monoclinic Ba6Y2Al4O15 (barium yttrium aluminum oxide) (C2), point defect U_Y
functional: ML-hybrid DFT (HSE06)
remark: further charges may be stable
charge-state transition level (+/0) under the CBM: 2.17 eV

tetragonal Mg2H (magnesium hydride) (I41/amd)
functional: ML-DFT (r2SCAN)
absorptive part of the interband relative permittivity at 0.5 eV: 41.4

rhombohedral ScInSeS (R3m)
functional: ML-r2SCAN+rVV10
density: 4.66 g cm⁻³

PbSbF7 (P21)
functional: ML-DFT (r2SCAN)
birefringence: 0.027

orthorhombic SiGe2Au6 (Pmm2)
functional: ML-DFT (r2SCAN)
absorptive part of the interband relative permittivity at 0.75 eV: 65

tetragonal SrGa4(112)/rhombohedral SrCN2(11-20) interface
functional: ML-r2SCAN+rVV10
dipole potential step across the interface: 1.65 eV

TiRu3Si2 (P4/mmm)
functional: ML-DFT (r2SCAN)
max. plasma freq.: 4.17 eV

CaIrIn6 (P4/mmm)
functional: ML-DFT (r2SCAN)
absorptive part of the interband relative permittivity at 3 eV: 14.0

Ti3NbSe8 (R-3m)
functional: ML-r2SCAN+rVV10
absorptive part of the interband relative permittivity at 2 eV: 7.0

triclinic Na2PbSb2O7 (P-1)
functional: ML-DFT (r2SCAN)
stiffness coefficient c12: 51 GPa

monoclinic ordered Cs0.5Rb0.5NH2 (Pm)
functional: ML-r2SCAN+rVV10
predicted direct band gap: 2.50 eV

orthorhombic Ho3RuC4 (holmium ruthenium carbide) (Immm)
functional: ML-DFT (r2SCAN)
remark: 4f moments left out
magnetisation μ0M: 0.015 T

hexagonal Sr3Fe2TeO9 (P63mc), 300 K
functional: ML-r2SCAN+U
tunnelling contribution as a percentage of thermal conductivity: 33.0

monoclinic HfZrTi9Sn9O40 (Cc)
functional: ML-r2SCAN+U
phonon free energy at 298 K: 48 meV atom⁻¹

MgMnO3 (C2221), at 300 K
functional: ML-r2SCAN+U
specific-heat-weighted anharmonic phonon linewidth in percent of frequency: 0.98

tetragonal TiTl2GeBi2S7 (I-42m)
functional: ML-r2SCAN shifted to the HSE06 gap
refractive index along the c axis at 589 nm: 3.56

orthorhombic La7Sc5GaAg5Bi4 (Cmmm)
functional: ML-DFT (r2SCAN)
Fermi velocity vF (rms): 2.17 ×10⁵ m/s

trigonal aluminum phosphate (P3121), point defect H_i, optimal growth conditions for forming the defect
functional: ML-r2SCAN with HSE06 band edges
remark: further charges may be stable
defect formation energy ΔHD,q (q = 0, EF = EV): 3.35 eV

orthorhombic silica (C2221), point defect F_O
functional: ML-hybrid DFT (HSE06)
remark: further charges may be stable
charge-state transition level (0/-) under the CBM: 2.34 eV

rhombohedral Hf6Zr10B6Pd3Ru21 (R3)
functional: ML-DFT (r2SCAN)
absorptive part of the interband relative permittivity at 2 eV: 24.0

monoclinic ordered BaSrCd0.5Hg0.5O3 (C2/c)
functional: ML-r2SCAN0, of the electrons alone, at long wavelengths
birefringence: 0.051

trigonal intermetallic Ir3Pd2 (P-3m1)
functional: ML-DFT (r2SCAN)
real part ε1 of the complex permittivity for 633 nm light: -28.1

triclinic Fe5SO4F13 (P1)
functional: ML-r2SCAN+U+rVV10
θD (from mean phonon frequency): 663 K

Ba2As3 (P21/c)
functional: ML-r2SCAN+rVV10
stiffness coefficient c13: 24 GPa

Mg9Ga3Fe4Cu8 (P4/mmm)
functional: ML-DFT (r2SCAN)
optical reflectivity R at 650 nm: 67.3 %

orthorhombic intermetallic Y4AuGa (Cmmm)
functional: ML-DFT (r2SCAN)
optical reflectivity R at 650 nm: 52.6 %

tetragonal ordered BaSn0.75Ge0.25AsBr (P4/nmm)
functional: ML-DFT (r2SCAN)
average interband dielectric loss factor ε″ over the 800–2500 nm band: 3.9

tetragonal SiRh2P2 (P4/nmm)
functional: ML-DFT (r2SCAN)
absorptive part of the interband relative permittivity at 2 eV: 16.8

Cu2FeGaS4 (I-4)
functional: ML-r2SCANh, of the electrons alone, at long wavelengths
birefringence: 0.029

NbNi2Cu (Pmmn)
functional: ML-DFT (r2SCAN)
optical dielectric constant (imaginary part, 633 nm): 31.8

rhombohedral rubidium dimolybdate (R3m)
functional: ML-DFT (r2SCAN)
E(lowest non-FM order) − E(FM): -2 meV per magnetic atom

cubic Mg4OSe3 (P-43m)
functional: ML-r2SCAN+rVV10
DOS-weighted average phonon frequency ωav: 230 cm⁻¹